Estimates, from a fitted model

# ML-estimated static dielectric constant
As2 Ca1 Sr2 (P$\bar{3}$m1) 14.8
InAs$_{0.95}$Sb$_{0.05}$ 15.4
Rb3PO4 7.1
Ca4 Fe3 O10 Y1 18.5
GdTaBe2SnSe8 15.3
Bi2Se1.2S1.8 86
F1 H3 Na4 O3 6.3
Ca$_{0.2}$Cu$_{0.8}$O (P6$_3$mc) 12.2